Within ML-r2SCAN+rVV10 with HSE06 band edges, a Ti₂O₃(0001) [R-3c] contact on MoSe₂(0001) [P6₃/mmc] (remark: this method failed a lab check) is found to have an electron barrier height of 0.37 eV.

the β-Al₀.₅In₀.₅GaO₃/β-Al₀.₂₅In₀.₂₅Ga₁.₅O₃ heterojunction on β-In₀.₂₅Ga₁.₇₅O₃(010) was studied in an ML model of a dielectric-dependent hybrid + spin-orbit coupling (remark: this method failed a lab check), where its valence band offset E_v(first layer) − E_v(second layer) equals 0.16 eV.

Hf₂KN₉Sc₆ [P-3m1] (calculated at 300 K) was studied in ML-r²SCAN, where its lattice thermal conductivity κ_l in the absence of isotopic disorder equals 12.6 W/mK.

Within ML-HSE06, the (010) surface of Li6Cu9(PO4)8 [P-1] (from the bulk band edges) is found to have an ionization energy of 7.82 eV.

Within ML-HSE06 + spin-orbit coupling, the MgS₀.₄₃₇₅Se₀.₅₆₂₅/CdS₀.₈₁₂₅Se₀.₁₈₇₅ heterojunction on Zn₀.₆₂₅Cd₀.₃₇₅Se(001) (remark: this method failed a lab check) is found to have a conduction band offset E_c(second layer) − E_c(first layer) of -1.32 eV.

Within ML-HSE06, Tl2Co3Au4F24 [Imm2] is found to have an optical dielectric constant of 2.78.

Pb solute in Ag at 400 K was studied in ML-r²SCAN, where its grain boundary segregation free energy equals -0.34 eV.

Within ML-r2SCAN+rVV10 with HSE06 band edges, a film of AlP(110) [F-43m] on BaAgSb(10-10) [P6₃/mmc] is found to have a valence band offset E_v(film) − E_v(substrate) of -1.92 eV.

ordered Al₀.₅Ga₁.₅Se₃ [P-4m2] was studied in ML-r2SCAN+rVV10, where its m_h equals 1.13 m₀.

Within ML-r²SCAN, Hf₈NiPd₇Rh₁₆Si₄ [R3m] is found to have a K_0 of 218 GPa.

a film of Na₂Se(110) [Fm-3m] on Rb₂S(111) [Fm-3m] was studied in ML-r2SCAN+rVV10 (remark: this method failed a lab check), where its work of separation (WoS) equals 0.32 J/m2.

RbBa3Hf2Nb2O12 [P3] was studied in ML-r2SCAN+rVV10, where its K_0 equals 175 GPa.